Neural-network predictions for real and hypothetical materials (not simulated directly).

crystal & space group & system & functional & adsorption energy of H by RPBE [eV] \\
\hline
CrAu2Zn & P4/mmm & (001) surface & ML-RPBE & 0.14 \\